Ni(111)/Ga-ended Ti2GaC(0001) interface by ML-r²SCAN+rVV10 -> interface distance d_int 1.96 Å
Tl(0001) on LaScO3(100) (orthorhombic perovskite structure) by ML-r²SCAN+rVV10 -> interface distance d_int 2.47 Å
Sb(0001)/TiSi-ended Ti5Si3(0001) interface by ML-r²SCAN+rVV10 -> interface distance d_int 2.16 Å
NiAl(110)/LaInO3(001) interface by ML-r²SCAN+rVV10 -> interface distance d_int 1.67 Å
Ru(0001)/Si2N2O(010) interface by ML-r²SCAN+rVV10 -> interface distance d_int 1.88 Å
Pb(001)/SrHfO3(001) interface by ML-r²SCAN+rVV10 -> interface distance d_int 2.38 Å
CuPd(110)/YAlO3(010) interface by ML-r²SCAN+rVV10 -> interface distance d_int 1.71 Å
CuZn(110) on Ti-ended Ti3SiC2(0001) (312 MAX structure) by ML-r²SCAN+rVV10 -> interface distance d_int 2.24 Å
Sb(0001)/N-ended Ti3AlN(111) interface by ML-r²SCAN+rVV10 -> interface distance d_int 1.70 Å
Pd(001)/RuO2(110) interface by ML-r²SCAN+rVV10 -> interface distance d_int 1.48 Å
Be(0001)/CoSi(110) interface by ML-r²SCAN+rVV10 -> interface distance d_int 1.40 Å
Cr(110)/ScPO4(100) interface by ML-r²SCAN+rVV10 -> interface distance d_int 1.83 Å
Ni(001)/RhSi(001) interface by ML-r²SCAN+rVV10 -> interface distance d_int 1.69 Å
Zn(0001)/MoSi-ended Mo5Si3(110) interface by ML-r²SCAN+rVV10 -> interface distance d_int 1.90 Å
Sb(0001)/WC-ended W2C(110) interface by ML-r²SCAN+rVV10 -> interface distance d_int 1.70 Å
Mo(110)/TiSi(001) interface by ML-r²SCAN+rVV10 -> interface distance d_int 1.89 Å